Estimates, from a fitted model

Columns: ML-estimated band gap [electron volts]; ML-estimated rigidity modulus [gigapascals]
CsLa<sub>2</sub>Ag<sub>3</sub>Se<sub>5</sub> (Cmcm, no. 63) 1.98 19.1
Zn0.6Mg0.4WO4 3.96 58
Li<sub>2</sub>Ga<sub>2</sub>Sn<sub>0.05</sub>Ge<sub>0.95</sub>S<sub>6</sub> 3.57 20.6
BaRh<sub>2</sub>O<sub>4</sub> 1.76 40.3
In2Co2O5 2.09 56
AgSr<sub>2</sub>Al<sub>0.95</sub>In<sub>0.05</sub>S<sub>4</sub> 2.83 25.3
Pb<sub>0.94</sub>Ag<sub>0.06</sub>Se 0.30 24.3
Tl<sub>4</sub>V<sub>2</sub>Cr<sub>2</sub>FeS<sub>15</sub> 0.86 14.1
SrBa<sub>0.98</sub>ZnCa<sub>0.02</sub>WO<sub>6</sub> 3.58 60
Al<sub>0.27</sub>Ga<sub>0.73</sub>P 2.34 53
Sr<sub>3</sub>Se<sub>3</sub>O<sub>10</sub> 4.71 28.8
Cs<sub>2.92</sub>Hg<sub>0.08</sub>GeTe<sub>3</sub> 1.77 7.2
SnH<sub>5</sub>CI<sub>1.12</sub>Br<sub>1.88</sub>N<sub>2</sub> 2.05 5.6
Rb<sub>4</sub>NiI<sub>6</sub>Cl<sub>6</sub> 1.26 5.5
As<sub>0.25</sub>Se<sub>0.75</sub> (P3<sub>2</sub>21, no. 154) 1.78 9.6
I4/mmm YPbClO2 3.67 26.5
Dy<sub>2</sub>HfSe<sub>5</sub> 0.80 38.7
C2/m KVO2 1.27 50
Bi<sub>1.4</sub>Sb<sub>0.6</sub>YO<sub>4</sub>Cl (P4/mmm, no. 123) 2.20 38.2
K2GeTe3 1.15 7.1
Pnma MnWO3 1.65 70
Cd<sub>0.9</sub>Hg<sub>0.1</sub>S 2.07 17.4
GaP0.87As0.13 2.12 54
LiCN<sub>0.98</sub>S<sub>0.02</sub>O 5.62 13.2